Surrogate-model predictions

Calculations on a nearest-neighbor pair of a K atom at an interstitial site and a vacancy on the Si site in 4H-SiC with ML-estimated HSE06 yield a binding energy in the neutral charge state of 3.84 eV.
With estimated r2SCAN, we obtain for Zn interstitial, q = 0 in β-Si3N4 an energy barrier for diffusion (excluding formation) of 0.13 eV.
With ML-estimated HSE06, we obtain for the first-neighbour pair formed by C on the O sublattice and one Cu atom in an interstitial position in alpha-Al2O3 (R-3c) a pair binding energy (C_O(+3) + Cu_i(+2) → C_O–Cu_i(+5)) of -1.44 eV.
Calculations on Sb on Ga's site next to a vacancy of N in wurtzite GaN with ML-estimated HSE06 yield a binding energy with the Fermi level at mid-gap of -0.3 eV.
With ML-predicted r2SCAN, we obtain for vacancy-mediated palladium diffusion in TaC (Fm-3m) (rock-salt, on C's site, paired with a vacancy of C) a kinetic barrier to long-range diffusion of 4.06 eV.
With surrogate HSE06, we obtain for a La_Ga substitution beside Cu substituting for Ga in zinc-blende GaAs a E_B (neutral) of 0.25 eV.
With ML-predicted HSE06, we obtain for substitutional S on the O site with one C atom in an interstitial position as its nearest neighbour in wurtzite ZnO (P63mc) a Fermi-level-dependent binding energy at the conduction band's bottom of 0.01 eV.
With estimated HSE06, we obtain for the Mg_Zr-V_Zr complex in monoclinic ZrO2 (remark: shallow levels aren't counted) a ε(-2/-4) above the valence band maximum of 2.23 eV.
With ML-predicted HSE06, we obtain for the N_i defect directly beside B substituting for In in crystalline InGaZnO4, with Ga and Zn ordered in rows a reaction energy gain for B_In(+1) + N_i(+2) → B_In–N_i(+3) of 1.89 eV.
With estimated r2SCAN, we obtain for Te migration by the vacancy mechanism in SiO2 (P3221) (α-quartz, on O's site, paired with a vacancy of O, charge +2) an energy barrier for diffusion (excluding formation) of 3.93 eV.
With ML-predicted r2SCAN, we obtain for Se interstitial with charge 0 in HfO2 (monoclinic) an activation energy for migration of 1.99 eV.
Calculations on substitutional Sc on the Mo site in the first coordination shell of substitutional P on the S site in molybdenite (MoS2) (P63/mmc) with ML-estimated HSE06 yield a binding energy (positive if they attract) (P_S(-1) + Sc_Mo(-1) + 2 h⁺ → P_S–Sc_Mo(0)) of 0.36 eV.
Calculations on the Ge_Si-Cl_i pair in diamond cubic Si (Fd-3m) with estimated HSE06 yield a binding energy (positive if they attract) (Ge_Si(0) + Cl_i(0) → Ge_Si–Cl_i(0)) of -0.05 eV.
With ML-predicted HSE06, we obtain for the 1NN complex of Lu on the Hf sublattice with Ta on the Zr sublattice in HfZrO4 (Pc) (an ordered alloy) (remark: shallow levels aren't counted) a -2/-4 thermodynamic level (from VBM) of 5.34 eV.
Calculations on interstitial Si atoms [0] in SnO (tetragonal) with ML-predicted r2SCAN yield a kinetic barrier to long-range diffusion of 0.9 eV.
Calculations on Li_int^+1 in zinc-blende ZnS with ML-r2SCAN yield an energy barrier for diffusion (excluding formation) of 0.59 eV.
Calculations on Ba substituting for Ga with the Li_Ga substitutional defect as its nearest neighbour in zinc-blende GaP (F-43m) with surrogate HSE06 (remark: shallow levels aren't counted) yield a transition level above valence band (+1/0) of 0.24 eV.
With surrogate r2SCAN, we obtain for the Fe_Ge-V_Ge pair in charge state +1 in Ge (diamond-cubic) a diffusion barrier of 0.92 eV.
With ML-predicted r2SCAN, we obtain for the +2 state of the C interstitial in β-Ga2O3 a kinetic barrier to long-range diffusion of 1.28 eV.
Calculations on a complex of substitutional bromine on the nitrogen sublattice and a vacancy on the nitrogen site in c-BN with ML-estimated HSE06 yield an energy gain upon Br_N(+2) + v_N(-1) → Br_N–v_N(+1) of 3.53 eV.
With ML-r2SCAN, we obtain for interstitially diffusing Br, q = +1 in YF3 (Pnma) (orthorhombic) a migration enthalpy of 0.94 eV.
With surrogate r2SCAN, we obtain for B migration by the interstitial mechanism in CdTe (F-43m) (zinc-blende, charge 0) a long-range migration barrier of 0.75 eV.
Calculations on interstitial Cr immediately neighbouring an extra H atom between lattice sites in alpha-quartz GeO2 (P3121) with ML-estimated HSE06 yield a defect-pair binding energy for Cr_i(0) + H_i(-1) → Cr_i–H_i(-1) of 1.03 eV.
Calculations on interstitial Ta, q = +2 in ZrSiO4 (I41/amd) (zircon-type) with surrogate r2SCAN yield a kinetic barrier to long-range diffusion of 0.47 eV.